Properties predicted by machine learning for known or invented materials (not simulated directly).

Compound & Symmetry & System & Method & Remark & Result \\
\hline
RuAl(110)/single-layer Bi₂Se₃ junction & - & - & ML-r²SCAN+rVV10 & - & energy per unit area to separate the interface into unrelaxed slabs 3.25 J/m² \\
orthorhombic BaCuScSeTe₂ & Cmcm & substitutional K on the Ba site & ML-r²SCAN+rVV10 with HSE06 band edges & further charges may be stable & acceptor level (0/-) above E_v 0.00 eV \\
Fr2RbGaF6 & P42/m & - & ML-r2SCAN & - & K_0 35.2 GPa \\
monolayer PdS2 on VS2 & - & - & ML-r²SCAN+rVV10 & - & energy per unit area to separate the interface into unrelaxed slabs 0.31 J/m² \\
tetragonal Mn₅Se₃ & I4/mcm & at T = 300 K & ML-r2SCAN & - & isotope-pure lattice thermal conductivity (LTC) 1.37 W/m-K \\
tetragonal Au₂CdO₄ & I4₁/a & Au-on-O antisite defect & ML-HSE06 & further charges may be stable & acceptor level (0/-) above E_v 2.20 eV \\
CuZn(110) bonded to KCl(001) & - & - & ML-r²SCAN+rVV10 & this method failed a lab check & ideal work of separation (W_sep) 0.29 J/m² \\
triclinic AgC₂MgO₆ & P1̄ & - & ML-HSE06 & - & predicted energy gap 2.05 eV \\
tetragonal TiAlN₂(001) [rock salt (100)] on a cubic CdSe(100) substrate & - & - & ML-r²SCAN+rVV10 with HSE06 band edges & this method failed a lab check & Schottky barrier to the conduction band -0.35 eV \\
monoclinic O₅RuSr & Cc & (010) facet, from the bulk band edges & ML-HSE06 & - & VBM depth below vacuum 7.09 eV \\
monoclinic Ge₂KN₇WY₂ & P2₁ & - & ML-r2SCAN & - & predicted energy gap 2.80 eV \\
triclinic AlFe₂O₆V & P1 & pair of Al_Fe and Fe_Al antisite defects, charge: 0 & ML-r²SCAN+U & - & energy cost of swapping two nearby atoms -0.12 eV \\
orthorhombic RhVY & Pnma & (210) facet & ML-r2SCAN & - & r²SCAN adsorption energy of H -0.98 eV \\
monoclinic CrGe₆Ti₅ & C2/m & neutral Cr monovacancy, chromium chemical potential at its upper limit & ML-r2SCAN & - & E_f 1.01 eV \\
Zr & P63/mmc & (0001) surface & ML-RPBE & - & RPBE-calculated carbon adsorption energy ΔE_C* 0.62 eV \\
Al & P4132 & dilute Ca solute & ML-r2SCAN & - & heat of solution with respect to the pure elemental solute 0.15 eV \\
amorphous Si₀.₈₂Zn₀.₁₈O₀.₆₈N₀.₇₆ & - & - & ML-r²SCAN+rVV10 & a learned potential made the glass & E-modulus 151 GPa \\
cubic TaN(100) on a tetragonal FeGa₃(101) substrate & - & - & ML-r²SCAN+rVV10 with HSE06 band edges & this method failed a lab check & Schottky barrier to the conduction band 0.47 eV \\
orthorhombic AgHgPS₄ & Pna2₁ & S monovacancy & ML-DD-RSH-CAM & further charges may be stable & donor level (+/0) above E_v 1.01 eV \\
cubic CoInMn₂ & F4̄3m & (110) facet & ML-RPBE & - & ΔE_CO* (RPBE) -1.54 eV \\
Lu2Ti4O11 & C2/c & Ti on Lu's site & ML-r²SCAN with HSE06 band edges & further charges may be stable & donor level (+/0) above E_v 3.83 eV \\
Ca₅Sb₃ contact on β-Ga₂O₃(001) & - & - & ML-r²SCAN with HSE06 band edges & this method failed a lab check & Schottky barrier to the conduction band -0.05 eV \\
cubic Cd₈S₇Se & F4̄3m & migration of the Cd vacancy, ion charge: 2, path: the easiest & ML-HSE06 on a learned potential's paths & - & activation barrier for hopping 0.99 eV \\
BL TaPd₂Se₂ & - & - & ML-r²SCAN+rVV10 & this method failed a lab check & interfacial work of separation 0.383 J/m² \\
amorphous Hf78Ge12Al10 oxide & - & - & ML-r²SCAN+rVV10 & a learned potential made the glass & formation energy -3.44 eV atom⁻¹ \\
monoclinic Be₅Pt₄Ta & C2/m & (001) facet & ML-r2SCAN & - & work function Φ 4.58 eV \\
bct indium & - & dilute limit of Ta doping & ML-r2SCAN & - & heat of solution with respect to the pure elemental solute 1.89 eV \\
La8Fe2Co3Pt & R3m & - & ML-r2SCAN & - & Drude plasma frequency 1.67 eV \\
rhombohedral Al₂O₆SnZn & R3 & - & ML-HSE06 & - & predicted energy gap 4.73 eV \\
rhombohedral Ba₃Bi₂S₄Se₂ & R3̄m & - & ML-r²SCAN and r²SCAN+rVV10 & - & high-frequency relative permittivity 7.88 \\
orthorhombic Al₂₀CrO₄₈Y₁₁ & F222 & - & ML-r2SCAN & - & high-frequency relative permittivity 3.56 \\
monoclinic CuLaNi₃W & P2/m & - & ML-r2SCAN & - & K_0 152 GPa \\